About these data: all values are estimated by a machine-learned model of the named method and are neither calculated nor measured. Some random noise has been added.

The surrogate DFT-r2SCAN result for the relaxed interfacial work of separation of the Pt(001)/SrMoO4(112) stack with H at a dose of 6.5e14 cm^-2 between the layers (remark: not checked against measurements) is 0.31 J/m^2.
When Cu3Au(111) on VB(101) with 5.9 atoms of C per square nanometre trapped beneath the film (remark: this method has passed no lab check, and failed one on pairs that react) is treated with surrogate r2SCAN+rVV10, the relaxed interfacial work of separation is about 2.8 J/m^2.
As for the W(110)-on-HfN(110) interface carrying 1.0e15 atoms/cm² of Cl (remark: this method has passed no lab check, and failed one on pairs that react), the interfacial work of separation (both surfaces relaxed, impurity retained by the one that binds it more strongly) with surrogate r2SCAN+rVV10 comes out at 1.1 J/m^2.
Surrogate r2SCAN+rVV10 puts the interfacial work of separation (both surfaces relaxed, impurity retained by the one that binds it more strongly) for Ni(111)/RuO2(100) with 14.4 atoms/nm² of Cr between film and substrate (remark: this method has passed no lab check, and failed one on pairs that react) at 4.3 J/m^2.
For Sn(100) on ZrN(001) with O at 1 monolayer coverage trapped beneath the film (remark: this method has passed no lab check, and failed one on pairs that react), the film-substrate work of separation (including relaxation, with the impurity remaining on the surface where it is more stable) expected from surrogate r2SCAN+rVV10 is 0.8 J/m^2.
In the case of Ta(110) deposited over a sheet density of 3.9e14 H atoms per cm² on C-ended Ti3AlC(111) (remark: this method has passed no lab check, and failed one on pairs that react), the relaxed separation work from surrogate r2SCAN+rVV10 is about 5.05 J/m^2.
In this work, the relaxed separation work (lower of the values for leaving the impurity on the film or on the substrate) for TiN(001) on La-ended La2SiO5(010) with F impurities at 4.0e14 cm⁻² between them (remark: not checked against measurements) at the surrogate DFT-r2SCAN level is 1.3 J/m^2.
Within surrogate DFT-r2SCAN, the film-substrate work of separation (including relaxation, with the impurity remaining on the surface where it is more stable) for the Ir(111)/Ru-ended RuSi(111) stack with 1.1e15 O atoms per square centimetre between the layers (remark: not checked against measurements) comes to 0.80 J/m^2.
For Ru(0001) on Zr-ended CaZrO3(010) with O at 0.87 monolayer coverage where the two meet (remark: not checked against measurements), the relaxed separation work expected from surrogate DFT-r2SCAN is about 0.4 J/m^2.
Density functional theory with surrogate DFT-r2SCAN puts the relaxed adhesion energy (work per area to split the interface, minimized over which surface keeps the impurity) for LiYF4(112) coated with Tl(0001), with B at 1/2 monolayer coverage at the boundary (remark: not checked against measurements) at 0.3 J/m^2.
For the relaxed work of separation (cost per unit area of detaching the film, with the impurity on the more favourable face) of CuAu(101) bonded to WO2(100) with 9.4e14 atoms/cm² of Si in between (remark: not checked against measurements), surrogate DFT-r2SCAN yields 1.55 J/m^2.
Going by surrogate r2SCAN+rVV10, the work of adhesion (energy per area to part the interface into relaxed surfaces, leaving the impurity where the energy is lower) for HfSi2(111) coated with Al(001), with 0.40 ML of C at the boundary (remark: this method has passed no lab check, and failed one on pairs that react) should be about 1.8 J/m^2.
System: the Pt(001)-on-GaPO4(01-12) interface carrying 5.2 atoms/nm² of S (remark: not checked against measurements); functional: surrogate DFT-r2SCAN; work of separation (relaxed, with the impurity staying on whichever surface gives the lower energy): 0.1 J/m^2.
What does surrogate DFT-r2SCAN give for the separation energy per unit area (after relaxation, impurity kept on the side that minimizes the energy) of a film of Au(111) on AlF3(11-20) with 11.6 atoms of Cl per square nanometre at the interface (remark: not checked against measurements)? 0.1 J/m^2.
According to surrogate r2SCAN+rVV10, the relaxed work of adhesion for the Na(110)/baddeleyite-structured ZrO2(111) boundary decorated with an amount of H equivalent to 0.38 ML (remark: this method failed a lab check: a work of adhesion's change between two substrates) equals 1.0 J/m^2.
This section concerns an overlayer of In(101) on RuO2(110) with 9.2e14 F atoms per square centimetre at the buried interface (remark: not checked against measurements), whose relaxed adhesion energy (work per area to split the interface, minimized over which surface keeps the impurity) in surrogate DFT-r2SCAN is about 1.4 J/m^2.
Turning to the Ru(0001)-on-tungsten carbide-structured TaN(10-10) interface carrying B at an areal density of 13.0 nm^-2 (remark: this method has passed no lab check, and failed one on pairs that react), the surrogate r2SCAN+rVV10 relaxed separation work amounts to about 3.7 J/m^2.
